The numbers that follow are not calculations or measurements: all are machine-learned estimates of what the specified method would give. Some random noise has been added.

With the ML-estimated r2SCAN functional, the bulk-to-interface segregation energy for an extra Co atom between lattice sites at an interface site in the Ta5Sb4 (relaxed from COD 2008329)/Ge(111) stack (remark: an idealized interface) works out to -1.6 eV.
ML-estimated HSE06 neutral binding energy (referenced to the two isolated neutral defects, positive if pairing is favoured) for the nearest-neighbour configuration of interstitial Na and the B-on-Ge substitution in SiGe: about 1.1 eV.
Next is a defect pair in monolayer MoSe2 with the Cd_Mo substitutional defect next to the F-on-Se substitution, where ML-estimated HSE06 puts the binding energy (cost of moving the two defects far apart, all species neutral) at 2.5 eV.
The short answer is that the ML-estimated HSE06 neutral complex binding energy for the nearest-neighbour configuration of the Mg-on-La substitution and a single O vacancy in rhombohedral LaAlO3 is 4.2 eV.
Property: defect-pair binding energy; system: the nearest-neighbour configuration of substitutional La and substitutional Be in silicon (remark: all defects neutral); ML-estimated HSE06 value: 1.8 eV.
If you need the incremental binding energy (separate cluster and interstitial minus the combined complex, all neutral) for an interstitial Zr atom bound to a vacancy with four Se on neighbouring lattice sites in Ge (Fd-3m), ML-estimated HSE06 gives 2.2 eV.
Within the ML-estimated r2SCAN approximation, the work of adhesion (energy per area to part the interface into relaxed surfaces, leaving the impurity where the energy is lower) for the Mg(0001)/rock salt-type ZrC(001) interface with C at an areal density of 4.9 nm^-2 (remark: not checked against measurements) takes the value 1.8 J/m².
